Source of all values: a machine-learned model estimating the named method's output, not calculations or measurements. Some random noise has been added.

The table lists the estimated HSE06 defect-pair binding energy (all species neutral, positive for attraction) for Zn on the Te sublattice directly beside the C adatom in monolayer MoTe2 as about 1.92 eV.
At the estimated HSE06 level, the pair dissociation energy (energy needed to split the neutral pair into isolated neutral defects) for C at a site normally held by Ge with an extra Zn atom between lattice sites as its nearest neighbour in germanium is 0.2 eV.
Entry for a film of Ce(111) on ZrC(001) (rock salt structure) with 1.08 ML of Si at the interface (remark: not checked against measurements): estimated r2SCAN work of separation after relaxation = about 2.3 J/m2.
Modelling Zr at a site normally held by W paired with the Bi_S substitutional defect at nearest-neighbour distance in monolayer WS2 with estimated HSE06, one finds that the complex binding energy (sum of the two neutral formation energies minus that of the neutral pair) is 0.9 eV.
The estimated r2SCAN best-site segregation energy for Sb on a host lattice site at the plane of contact between ScSi and Ge(110) (remark: an idealized interface) is about -1.0 eV.
Turning to a single S interstitial in the first coordination shell of In occupying one Si site in SiGe, the estimated HSE06 binding energy (cost of moving the two defects far apart, all species neutral) amounts to 0.4 eV.
Result for a single Re atom replacing W next to Sb occupying one S site in WS2 (P63/mmc) (remark: all defects neutral), estimated HSE06 level, pair binding energy: about 1.0 eV.
With estimated HSE06, the binding energy (drop in energy from two distant neutral defects to one neutral pair) for the 1NN complex of the F_Te substitutional defect with one Cl atom in an interstitial position in zinc-blende ZnTe is about 4.0 eV.
Note on Cu(111) on tugarinovite-type MoO2(100) with F at 6.1 atoms per nm² where the two meet (remark: this method has passed no lab check, and failed one on pairs that react): interfacial work of separation (both surfaces relaxed, impurity retained by the one that binds it more strongly) with estimated r2SCAN+rVV10 is 1.0 J/m2.
For reference, the estimated HSE06 association energy (energy released on pairing, with all species neutral) for Au occupying one Zn site directly beside Br substituting for Te in ZnTe is 2.3 eV.
The predicted defect-defect binding energy for the nearest-neighbour configuration of a vacant N site and substitutional Ga on the B site in cubic BN (remark: all defects neutral), using estimated HSE06, is 3.5 eV.
Result for one Ni atom in an interstitial position placed at the amorphous Lu0.8Nb0.2O1.7-on-Ge(001) interface (remark: an idealized interface; a learned potential made the glass), estimated r2SCAN level, minimum segregation energy (interface minus semiconductor interior, at the most favourable site): -0.32 eV.
The short answer is that the estimated r2SCAN+rVV10 relaxed film-substrate work of separation for a film of Ag(111) on MoO2(-101) (tugarinovite structure) with S at a coverage of 0.80 ML at the interface (remark: this method has passed no lab check, and failed one on pairs that react) is 0.5 J/m2.
For a system consisting of the In-on-Ga substitution with Hf at an interstitial site as its nearest neighbour in zinc-blende GaSb, the estimated HSE06 defect-pair binding energy (all species neutral, positive for attraction) is 0.4 eV.
The table lists the estimated HSE06 binding energy (separated minus paired, all defects neutral) for the nearest-neighbour configuration of one Be atom in place of a host B atom and Mn at a site normally held by B in BN (P63/mmc) as about 1.26 eV.
